Estimates from a network trained on simulations for possibly hypothetical materials (not simulated directly):

With ML-r2SCAN+rVV10 with HSE06 band edges, we obtain for Te on Cl's site in Sr2BrCl3 (R-3m) (remark: further charges may be stable) a transition level above valence band (+1/0) of 1.96 eV.

With ML-DD-RSH-CAM, we obtain for a La_Ba center in trigonal Ba3ZnNb2O9 (P-3m1) (remark: further charges may be stable) a transition level above valence band (+1/0) of 4.87 eV.

Calculations on a H_i center in rhombohedral Ba3V2O8 (R-3m) with ML-HSE06 (remark: further charges may be stable) yield a transition level above valence band (+1/0) of 3.72 eV.

Calculations on an O_N center in orthorhombic YSi3N5 (P212121) with ML-r2SCAN with HSE06 band edges (remark: further charges may be stable) yield a transition level above valence band (+1/0) of 4.26 eV.

Calculations on a N_O center in orthorhombic La3AlO6 (Cmc21) with ML-HSE06 (remark: further charges may be stable) yield a transition level above valence band (+1/0) of 1.78 eV.

With ML-r2SCAN with HSE06 band edges, we obtain for a La_Sr center in rhombohedral SrLi12Mg2N6 (R-3m) (remark: further charges may be stable) a transition level above valence band (+1/0) of 2.85 eV.

With ML-r2SCAN with HSE06 band edges, we obtain for a F_O center in orthorhombic SnGeO4 (Cmmm) (remark: further charges may be stable) a transition level above valence band (+1/0) of 2.94 eV.

With ML-r2SCAN with HSE06 band edges, we obtain for F on O's site in Sr2YMnO5 (P21/m) (remark: further charges may be stable) a transition level above valence band (+1/0) of 2.38 eV.

With ML-r2SCAN with HSE06 band edges, we obtain for a Zr_Y center in tetragonal Y2O2Te (I4/mmm) (remark: further charges may be stable) a transition level above valence band (+1/0) of 1.37 eV.

Calculations on a F_Se center in monoclinic TeSe5 (C2) with ML-HSE06 (remark: further charges may be stable) yield a transition level above valence band (+1/0) of 0.43 eV.

With ML-HSE06, we obtain for a W_Hf center in trigonal HfS2 (P-3m1) (remark: further charges may be stable) a transition level above valence band (+1/0) of 0.85 eV.

Calculations on a Sc_Ba center in orthorhombic BaSc2Se4 (Fddd) with ML-r2SCAN+rVV10 with HSE06 band edges (remark: further charges may be stable) yield a transition level above valence band (+1/0) of 1.82 eV.

Calculations on a Zn_Cu center in monoclinic LiCuCO3 (P21/c) with ML-r2SCAN with HSE06 band edges (remark: further charges may be stable) yield a transition level above valence band (+1/0) of 1.61 eV.

Calculations on a F_O center in rhombohedral RbSn2(AsO4)3 (R-3) with ML-r2SCAN with HSE06 band edges (remark: further charges may be stable) yield a transition level above valence band (+1/0) of 3.59 eV.

With ML-r2SCAN with HSE06 band edges, we obtain for a Si_Cd center in tetragonal Cd5OS4 (I-4m2) (remark: further charges may be stable) a transition level above valence band (+1/0) of 1.74 eV.

With ML-r2SCAN with HSE06 band edges, we obtain for a Se_i center in monoclinic ZnHg2Se3 (Cc) (remark: further charges may be stable) a transition level above valence band (+1/0) of 0.34 eV.

With ML-r2SCAN with HSE06 band edges, we obtain for a Cr_Sb center in monoclinic BiSbO4 (C2/c) (remark: further charges may be stable) a transition level above valence band (+1/0) of 1.34 eV.

With ML-r2SCAN+rVV10 with HSE06 band edges, we obtain for a La_Al center in tetragonal KLa2AlSe5 (I4/mcm) (remark: further charges may be stable) a transition level above valence band (+1/0) of 0.24 eV.

Calculations on a H_i center in tetragonal Cu2BeSiS4 (I-42m) with ML-HSE06 (remark: further charges may be stable) yield a transition level above valence band (+1/0) of 0.90 eV.

With ML-HSE06, we obtain for In on Cd's site in CdSbS2Cl (Pnma) (remark: further charges may be stable) a transition level above valence band (+1/0) of 2.07 eV.

Calculations on a Ta_Er center in monoclinic ErMoO4F (P21/c) with ML-DD-RSH-CAM (remark: further charges may be stable; 4f levels left out) yield a transition level above valence band (+1/0) of 5.56 eV.

With ML-r2SCAN with HSE06 band edges, we obtain for a Vac_S center in tetragonal BaSn2S3 (P41212) (remark: further charges may be stable) a transition level above valence band (+1/0) of 0.70 eV.

With ML-HSE06, we obtain for Se on P's site in Sr3P14 (P21/c) (remark: further charges may be stable) a transition level above valence band (+1/0) of 1.66 eV.

With ML-HSE06, we obtain for a Ti_P center in orthorhombic Ba2TiSiP4 (F222) (remark: further charges may be stable) a transition level above valence band (+1/0) of 0.75 eV.

With ML-r2SCAN with HSE06 band edges, we obtain for Cl on S's site in GeS2 (I-42d) (remark: further charges may be stable) a transition level above valence band (+1/0) of 2.09 eV.

Calculations on a Vac_O center in orthorhombic SrSmGa3O7 (Cmm2) with ML-HSE06 (remark: further charges may be stable; 4f levels left out) yield a transition level above valence band (+1/0) of 2.68 eV.

Calculations on a Cd_i center in hexagonal CdSe (P63mc) with ML-r2SCAN+rVV10 with HSE06 band edges (remark: further charges may be stable) yield a transition level above valence band (+1/0) of 1.54 eV.

With ML-HSE06, we obtain for a N_O center in tetragonal Cu2MgO4 (I41/a) (remark: further charges may be stable) a transition level above valence band (+1/0) of 1.09 eV.

With ML-r2SCAN+rVV10 with HSE06 band edges, we obtain for a N_Se center in orthorhombic La3InSe6 (Cmc21) (remark: further charges may be stable) a transition level above valence band (+1/0) of 0.50 eV.

Calculations on a Si_Mg center in orthorhombic Mg2Si3SnAs6 (Pbcm) with ML-DD-RSH-CAM (remark: further charges may be stable) yield a transition level above valence band (+1/0) of 0.75 eV.

With ML-HSE06, we obtain for a Te_N center in rhombohedral MgZrN2 (R-3m) (remark: further charges may be stable) a transition level above valence band (+1/0) of 2.11 eV.

With ML-r2SCAN with HSE06 band edges, we obtain for O vacancy in KY2PaO6 (P-1) (remark: further charges may be stable) a transition level above valence band (+1/0) of 4.12 eV.